## Sc3PbB (space group Pm-3m)
ML-r2SCAN meta-GGA results
predicted bandgap energy: 0.0 eV

## Al₂Cr₃O₁₂ (space group P2₁/c)
ML-r2SCAN meta-GGA results
electronic part of the relative permittivity at the r²SCAN level: 3.5

## SeYTaO₆ (space group R3̄m)
ML-HSE06 hybrid DFT results
predicted bandgap energy: 3.8 eV

## ZnBi₂(SeO₄)₄ (space group P1̄)
ML-r2SCAN+U results
predicted bandgap energy: 3.9 eV

## Zr₄PtSi₄ (space group C2/m)
ML-r2SCAN meta-GGA results
mean linear CTE at 300 K: 8 10⁻⁶/K

## Ni₅Rh₄Ir (space group C2/m), (110) surface plane
ML-r2SCAN meta-GGA results
vacuum work function: 4.7 eV

## monolayer ZrSe2 on 1T-TaSe2
ML-r2SCAN+rVV10 results
unrelaxed work of separation W_sep: 0.3 J/m²

## SrAg2Zn3 (space group P6/mmm)
ML-r2SCAN meta-GGA results
free-carrier plasma frequency: 6.4 eV

## Ru₃Si (space group P3̄c1), (101̄0) surface plane
an ML model of the study of adsorption in HSE06+D4 (starting from r2SCAN's structures) results
HSE06+D4 adsorption energy of sulfur: -2.3 eV

## PbZr2O6 (space group P-31m)
ML-B3LYP results
high-frequency dielectric constant ε_∞: 5.0

## face-centered cubic Na, Ga at infinite dilution
ML-r2SCAN meta-GGA results
dissolution energy from the elemental solute: 0.1 eV

## Ba6IrPdAu2 (space group R3), (10-11) surface
ML-r2SCAN meta-GGA results
vacuum work function: 2.3 eV

## amorphous 48.6HfO₂–23.2TiO₂–10.5Al₂O₃–17.7SiO₂ (mol%)
ML-r2SCAN meta-GGA results
remark: a learned potential made the glass
total dielectric constant (electronic + ionic): 15

## β-Al0.5Ga1.5O3/β-Al0.5In0.25Ga1.25O3 on β-Al0.25Ga1.75O3(010)
an ML model of a dielectric-dependent hybrid + SOC results
remark: this method failed a lab check
conduction band offset E_c(second layer) − E_c(first layer): -0.3 eV

## In3GaP4 (space group P-43m), Mg on In's site
an ML model of the study of a defect (r2SCAN, against HSE06's band edges) results
remark: further charges may be stable
defect formation energy (DFE) with E_F at the center of the band gap, under defect-favoring growth conditions: 0.4 eV

## Cd (101̄0)/ML Sb₂Te₃
ML-r2SCAN+rVV10 results
unrelaxed work of separation W_sep: 0.5 J/m²

## BaBi₂CuO₅ (space group Pnma), 300 K
ML-r2SCAN meta-GGA results
κ_lat without phonon-isotope scattering: 2.2 W/(m·K)

## TiPdIn (space group P6₃/mmc), (101̄2) surface plane
ML-r2SCAN meta-GGA results
vacuum work function: 4.2 eV

## GdSc₂Ga₉ (space group P4/mmm)
ML-r2SCAN meta-GGA results
bulk modulus: 79 GPa

## ZrAs2O6 (space group C2/c)
ML-r2SCAN meta-GGA results
high-frequency dielectric constant ε_∞: 3.5

## MnNi₈Zn₃N₃ (space group Pmma)
ML-r2SCAN meta-GGA results
modulus of elasticity in shear: 73 GPa

## Ca₃CdSi₂O₈ (space group Pmc2₁)
ML-r2SCAN+U results
ε_s: 10

## B2 ThTe (100) on top of face-centered cubic Au (100), fit 4
ML-r2SCAN+rVV10 results
remark: this method failed a lab check
work of separation (WoS): 4.0 J/m²

## hexagonal LaZn₅ (0001)/α-GaF₃ (101̄1), fit 2
ML-r2SCAN+rVV10 with HSE06 band edges results
remark: this method failed a lab check
electron injection barrier: 1.1 eV